Surrogate-model predictions

{"formula": "ferroelectric orthorhombic hafnium oxide", "case": "fluorine incorporated on the oxygen sublattice adjacent to sodium incorporated on the hafnium sublattice", "xc": "estimated HSE06", "Eb (F_O[−1] + Na_Hf[−3] → (F_O-Na_Hf)[−4], positive means attraction) [eV]": 0.42}
{"formula": "β-gallium oxide", "sg": "C2/m, No. 12", "case": "germanium incorporated on the gallium sublattice adjacent to zinc incorporated on the gallium sublattice", "xc": "estimated HSE06", "Eb (Ge_Ga[+1] + Zn_Ga[−1] → (Ge_Ga-Zn_Ga)[0], positive means attraction) [eV]": 0.52}
{"formula": "SiC (silicon carbide)", "sg": "P6_3mc, No. 186", "case": "titanium interstitial migration, 4H, q = +1", "xc": "estimated HSE06", "migration barrier [eV]": 2.85}
{"formula": "ZB gallium arsenide", "case": "niobium incorporated on the gallium sublattice adjacent to silicon incorporated on the arsenic sublattice", "xc": "ML-HSE06", "remark": "shallow levels aren't counted", "E_CBM - E(+1/0) [eV]": 0.55}